{"compound": "tetragonal CePd₂Ge₂", "space_group": "I4/mmm, tetragonal", "method": "ML-DFT (r2SCAN)", "resistivity times mean free path [×10⁻¹⁶ Ω m²]": 14.0}